Learned estimates of DFT results for known or invented materials (not first-principles results)

At the ML-r²SCAN level, amorphous Ge63Y37 oxynitride with 29% N (remark: a learned potential made the glass) shows a ΔE<sub>form</sub> of -2.2 eV atom⁻¹. At the ML-r²SCAN level, a-SiTaAlO<sub>x</sub>N<sub>y</sub> (Si:Ta:Al = 61:22:17, O:N = 65:35) (remark: a learned potential made the glass) shows a ΔE<sub>form</sub> of -2.2 eV atom⁻¹. At the ML-r²SCAN level, a-SiTaO<sub>x</sub>N<sub>y</sub> (Si:Ta = 55:45, O:N = 93:7) (remark: a learned potential made the glass) shows a ΔE<sub>form</sub> of -2.8 eV atom⁻¹. According to ML-r²SCAN, amorphous Sb58Sr29Ta13 oxide (remark: a learned potential made the glass) has a ΔE<sub>form</sub> of -2.3 eV atom⁻¹. According to ML-r2SCAN+D3, a-Ge<sub>0.3</sub>Se<sub>0.16</sub>S<sub>0.54</sub> (remark: a learned potential made the glass) has a ΔE<sub>form</sub> of -0.2 eV atom⁻¹. At the ML-r²SCAN level, a-Si<sub>0.46</sub>Y<sub>0.3</sub>La<sub>0.24</sub>O<sub>1.73</sub> (remark: a learned potential made the glass) shows a ΔE<sub>form</sub> of -3.4 eV atom⁻¹. According to ML-r²SCAN, a-Ge<sub>0.62</sub>Y<sub>0.38</sub>O<sub>1.81</sub> (remark: a learned potential made the glass) has a ΔE<sub>form</sub> of -2.7 eV atom⁻¹. According to ML-r²SCAN, a-Te<sub>0.61</sub>Al<sub>0.36</sub>Ti<sub>0.03</sub>O<sub>1.82</sub> (remark: a learned potential made the glass) has a ΔE<sub>form</sub> of -2.0 eV atom⁻¹.